ML estimates for known or invented materials (not simulated directly).

formula, method, remark, interfacial cleavage energy [J/m^2]
Ru(0001) on VC(001) (rock salt structure), ML-r²SCAN+rVV10, this method failed a lab check, 3.70
Nb (110) deposited on LiTaO3 (10−10) (lithium niobate structure), ML-r²SCAN+rVV10, this method failed a lab check, 1.99
Zr (0001) deposited on Al-terminated Ti2AlN (0001) (211 MAX structure), ML-r²SCAN+rVV10, this method failed a lab check, 3.51
Cr (110) deposited on ZnTiO3 (0001) (ilmenite structure), ML-r²SCAN+rVV10, this method failed a lab check, 1.53